# Properties predicted by machine learning for materials that may not exist

GeSi3F8 [P3_221, no. 154] was studied in ML-r²SCAN, where its total infrared intensity equals 5153 km/mol.
Within ML-r²SCAN, ZrRhAlO5 [P-1, no. 2] is found to have a total infrared intensity of 7843 km/mol.
Within ML-r2SCAN+U and HSE06, CrLa2SrO6 [P-1, no. 2] is found to have a total infrared intensity of 10560 km/mol.
Within ML-r²SCAN, PbYO3 [C2, no. 5] is found to have a total infrared intensity of 4620 km/mol.
Within ML-r2SCAN+rVV10 and r2SCAN, SnTaO4 [C2] is found to have a total infrared intensity of 8908 km/mol.
Within ML-r²SCAN, barium copper sulfide fluoride (BaCuSF) [P4/nmm, no. 129] is found to have a total infrared intensity of 1107 km/mol.
Within ML-r²SCAN, Ti2RbSi4SbO15 [Pbcm, no. 57] is found to have a total infrared intensity of 24511 km/mol.
Within ML-r²SCAN, FrCaCO3F [P-62m, no. 189] is found to have a total infrared intensity of 4149 km/mol.